Estimates, from a fitted model

Slide 4: Zr2Ni0.68Fe0.32 at a glance
ML-estimated Debye characteristic temperature: 250 kelvin
Slide 4: MgMn5.1V0.9Sn6 at a glance
ML-estimated Debye characteristic temperature: 340 kelvin
Slide 4: WH6N9O3 at a glance
ML-estimated Debye characteristic temperature: 250 kelvin
Slide 4: Mg₂Pd [P6₃/mmc, #194] at a glance
ML-estimated Debye characteristic temperature: 330 kelvin